Machine-learning estimates, not calculations

crystal; method; remark; interfacial work of separation [J/m^2]
Hf3Si2(110) [P4/mbm] on ZrS2(0001) [P-3m1]; ML-estimated r2SCAN+rVV10; this method failed a lab check: work of separation; 2.84
Bi(0001) [R-3m] on K3Sb(0001) [P63/mmc]; ML-estimated r2SCAN+rVV10; this method failed a lab check: work of separation; 0.39
Ag(110) [Fm-3m] on TiSi(001) [Pnma]; ML-estimated r2SCAN+rVV10; -; 2.13
P-3m1 CaMg2As2(0001) on R-3m RbNdSe2(0001); ML-estimated r2SCAN+rVV10; -; 0.29